Surrogate-model predictions

{"compound": "Si2N2O", "space_group": "Cmc21", "system": "Ca on Si's site next to interstitial Ni", "method": "estimated HSE06 hybrid DFT", "remark": "shallow levels aren't counted", "transition level ε(−/2−) measured down from the CBM [eV]": 2.28}
{"compound": "zinc-blende GaAs", "space_group": "F-43m", "system": "Se on As's site next to Si on Ga's site", "method": "ML-HSE06 hybrid DFT", "remark": "shallow levels aren't counted", "transition level ε(2+/0) measured down from the CBM [eV]": 0.24}
{"compound": "HfO2", "space_group": "Pca21", "system": "Ca on Hf's site next to interstitial Ni", "method": "ML-estimated HSE06 hybrid DFT", "remark": "shallow levels aren't counted", "transition level ε(−/2−) measured down from the CBM [eV]": 2.42}
{"compound": "Si", "system": "defect pair of N at a substitutional site and a Na interstitial (N_Si–Na_i)", "method": "ML-HSE06 hybrid DFT", "remark": "shallow levels aren't counted", "transition level ε(+/0) measured down from the CBM [eV]": 1.07}
{"compound": "hexagonal La2O3", "space_group": "P-3m1, No. 164", "system": "defect pair of C on the La site and Zn on the La site (C_La–Zn_La)", "method": "ML-HSE06 hybrid DFT", "remark": "shallow levels aren't counted", "transition level ε(2+/+) measured down from the CBM [eV]": 4.45}
{"compound": "C", "space_group": "Fd-3m", "system": "O on C's site next to interstitial Cr", "method": "surrogate HSE06 hybrid DFT", "remark": "shallow levels aren't counted", "transition level ε(2+/+) measured down from the CBM [eV]": 4.78}
{"compound": "2H-WSe2", "system": "defect pair of Cl on the Se site and Sn on the W site (Cl_Se–Sn_W)", "method": "ML-estimated HSE06 hybrid DFT", "remark": "shallow levels aren't counted", "transition level ε(0/−) measured down from the CBM [eV]": 1.21}
{"compound": "tungstenite (WS2)", "space_group": "P63/mmc, No. 194", "system": "defect pair of Mg on the W site and Ti on the W site (Mg_W–Ti_W)", "method": "ML-HSE06 hybrid DFT", "remark": "shallow levels aren't counted", "transition level ε(−/2−) measured down from the CBM [eV]": 0.72}
{"compound": "GaP", "system": "defect pair of C on the Ga site and a native P interstitial (C_Ga–P_i)", "method": "ML-estimated HSE06 hybrid DFT", "remark": "shallow levels aren't counted", "transition level ε(2+/+) measured down from the CBM [eV]": 1.88}
{"compound": "ordered Hf0.5Zr0.5O2", "space_group": "Pc, No. 7", "system": "defect pair of Fe on the Zr site and Ge on the Zr site (Fe_Zr–Ge_Zr), ordered arrangement of the alloy atoms", "method": "ML-HSE06 hybrid DFT", "remark": "shallow levels aren't counted", "transition level ε(4−/5−) measured down from the CBM [eV]": 0.08}
{"compound": "wurtzite AlN", "space_group": "P63mc", "system": "Hf on Al's site next to Te on N's site", "method": "ML-predicted HSE06 hybrid DFT", "remark": "shallow levels aren't counted", "transition level ε(0/−) measured down from the CBM [eV]": 0.22}
{"compound": "rhombohedral LaAlO3", "system": "defect pair of N on the O site and Ta on the Al site (N_O–Ta_Al)", "method": "surrogate HSE06 hybrid DFT", "remark": "shallow levels aren't counted", "transition level ε(6+/5+) measured down from the CBM [eV]": 5.13}
{"compound": "bixbyite In2O3", "space_group": "Ia-3", "system": "Fe on In's site next to P on In's site", "method": "ML-HSE06 hybrid DFT", "remark": "shallow levels aren't counted", "transition level ε(3+/2+) measured down from the CBM [eV]": 2.4}
{"compound": "zircon-type ZrSiO4", "system": "defect pair of a F interstitial and a K interstitial (F_i–K_i)", "method": "ML-predicted HSE06 hybrid DFT", "remark": "shallow levels aren't counted", "transition level ε(0/2−) measured down from the CBM [eV]": 0.27}
{"compound": "alpha-SnO", "space_group": "P4/nmm, No. 129", "system": "defect pair of K on the Sn site and Ti on the Sn site (K_Sn–Ti_Sn)", "method": "ML-HSE06 hybrid DFT", "remark": "shallow levels aren't counted", "transition level ε(0/−) measured down from the CBM [eV]": 0.49}
{"compound": "Ge", "system": "defect pair of B at a substitutional site and a C interstitial (B_Ge–C_i)", "method": "estimated HSE06 hybrid DFT", "remark": "shallow levels aren't counted", "transition level ε(0/−) measured down from the CBM [eV]": 0.23}
{"compound": "bixbyite Y2O3", "system": "defect pair of Sb on the Y site and Si on the Y site (Sb_Y–Si_Y)", "method": "estimated HSE06 hybrid DFT", "remark": "shallow levels aren't counted", "transition level ε(+/−) measured down from the CBM [eV]": 1.15}
{"compound": "beta-Ga2O3", "space_group": "C2/m, No. 12", "system": "defect pair of a Ga vacancy and a native O interstitial (V_Ga–O_i)", "method": "ML-estimated HSE06 hybrid DFT", "remark": "shallow levels aren't counted", "transition level ε(0/−) measured down from the CBM [eV]": 2.4}
{"compound": "cubic Sc2O3", "space_group": "Ia-3, No. 206", "system": "defect pair of Ga on the Sc site and a Sc-on-O antisite (Ga_Sc–Sc_O)", "method": "ML-estimated HSE06 hybrid DFT", "remark": "shallow levels aren't counted", "transition level ε(0/−) measured down from the CBM [eV]": 1.41}
{"compound": "wurtzite GaN", "space_group": "P63mc", "system": "Ag on Ga's site next to F on N's site", "method": "ML-estimated HSE06 hybrid DFT", "remark": "shallow levels aren't counted", "transition level ε(+/0) measured down from the CBM [eV]": 2.55}
{"compound": "molybdenite (MoS2)", "space_group": "P63/mmc, No. 194", "system": "defect pair of Nb on the Mo site and Zr on the Mo site (Nb_Mo–Zr_Mo)", "method": "ML-HSE06 hybrid DFT", "remark": "shallow levels aren't counted", "transition level ε(2−/3−) measured down from the CBM [eV]": 0.87}
{"compound": "alpha-quartz SiO2", "system": "defect pair of Sc on the Si site and a F interstitial (Sc_Si–F_i)", "method": "ML-predicted HSE06 hybrid DFT", "remark": "shallow levels aren't counted", "transition level ε(+/0) measured down from the CBM [eV]": 7.4}
{"compound": "monoclinic ZrO2", "system": "defect pair of Al on the Zr site and As on the Zr site (Al_Zr–As_Zr)", "method": "ML-predicted HSE06 hybrid DFT", "remark": "shallow levels aren't counted", "transition level ε(2+/+) measured down from the CBM [eV]": 4.72}
{"compound": "theta-Al2O3", "system": "defect pair of Hf on the Al site and Na on the Al site (Hf_Al–Na_Al)", "method": "ML-HSE06 hybrid DFT", "remark": "shallow levels aren't counted", "transition level ε(−/3−) measured down from the CBM [eV]": 0.03}
{"compound": "4H-SiC", "space_group": "P63mc, No. 186", "system": "defect pair of Zn on the C site and a Li interstitial (Zn_C–Li_i)", "method": "ML-HSE06 hybrid DFT", "remark": "shallow levels aren't counted", "transition level ε(0/−) measured down from the CBM [eV]": 1.87}
{"compound": "ZnO", "system": "defect pair of N on the O site and Zr on the Zn site (N_O–Zr_Zn)", "method": "ML-estimated HSE06 hybrid DFT", "remark": "shallow levels aren't counted", "transition level ε(2+/+) measured down from the CBM [eV]": 2.47}
{"compound": "CdTe", "system": "defect pair of Ga on the Cd site and Nb on the Cd site (Ga_Cd–Nb_Cd)", "method": "ML-estimated HSE06 hybrid DFT", "remark": "shallow levels aren't counted", "transition level ε(2+/+) measured down from the CBM [eV]": 0.39}